A machine-learned model estimated all of the following values to approximate the stated functional; they are not calculations or measurements. Some random noise has been added.

The work of separation after relaxation obtained with ML-estimated r2SCAN+rVV10 for Cr(110) on anti-CdI2-type Ta2C(01-12) with 5.9 S atoms per square nanometre where the two meet (remark: this method has passed no lab check, and failed one on pairs that react) is about 1.79 J/m².
The short answer is that the ML-estimated HSE06 defect-defect binding energy for the nearest-neighbour pair of a single B vacancy and substitutional Sb on the As site in zinc-blende BAs (remark: all defects neutral) is about 1.29 eV.
For a layer of Bi(0001) on a substrate of tungsten carbide-type TaN(10-10) with F at an areal density of 4.9 nm^-2 sandwiched between them (remark: not checked against measurements), the ML-estimated r2SCAN relaxed work of separation (impurity left on the energetically preferred surface) is 0.0 J/m².
ML-estimated HSE06 puts the association energy (energy released on pairing, with all species neutral) for the 1NN complex of the Br-on-O substitution with the Cl-on-O substitution in rutile GeO2 at -0.7 eV.
The relaxed film-substrate work of separation for Ti2N(101) (anti-rutile structure) coated with TiAl(101), with a sheet density of 6.2e14 C atoms per cm² at the boundary (remark: not checked against measurements), according to ML-estimated r2SCAN, is about 3.5 J/m².
In this work, the binding energy (separated minus paired, all defects neutral) for the first-neighbour pair formed by an extra N atom between lattice sites and Nb occupying one Si site in SiGe, ordered as zinc blende (the real alloy is random) at the ML-estimated HSE06 level is 2.7 eV.
